Formula; Space group; Case; Method; Remark; Result
Ni-B-Fe metallic glass (19 at.% B and 15 at.% Fe, balance Ni); -; -; ML-r²SCAN; a learned potential made the glass; energy of formation ΔE_f -0.04 eV atom⁻¹
Ag3PtPd4; I4/mmm; -; ML-r²SCAN; -; ω_p 4.89 eV
Mn8AsSe7; P-6m2; -; ML-r2SCAN+rVV10; -; predicted band-gap energy 0.35 eV
Np4O4S3; Amm2; -; ML-r²SCAN; without LO-TO splitting; highest optical phonon frequency at Γ 487 cm-1
amorphous hafnium zirconium yttrium oxide (Hf0.65Zr0.26Y0.09O1.955); -; -; ML-r2SCAN+rVV10; a learned potential made the glass; energy of formation ΔE_f -3.73 eV atom⁻¹
PbTi3O7; P21/m; interstitial H; ML-DD-RSH-CAM; further charges may be stable; (1+/0) level relative to the valence band maximum 3.31 eV
Al3GaAs4; P-43m; point defect Sn_Ga; ML-DD-RSH-CAM; further charges may be stable; acceptor ionization energy (0/1-) 2.25 eV
hexagonal NbN(10-10)/ScTaO4(010) junction; -; -; ML-r2SCAN+rVV10; this method failed a lab check; interfacial work of separation 1.12 J m⁻²
Ga2S5; I4/m; -; ML-r2SCAN and r2SCAN+rVV10; -; high-frequency dielectric constant ε_∞ 6.94
GaN covered by Ga0.7Zr0.3O1.65; -; -; ML-r2SCAN with hybrid band edges; "a learned potential made the glass; this method failed a lab check"; electron injection barrier 0.91 eV
Rb2PbC2O6; R-3m; -; ML-r2SCAN0; -; formation energy from the elements -1.72 eV atom⁻¹
a-S-Te-Nb (24 at.% Te and 17 at.% Nb, balance S); -; -; ML-r2SCAN+rVV10; a learned potential made the glass; elastic modulus (E) 22.1 GPa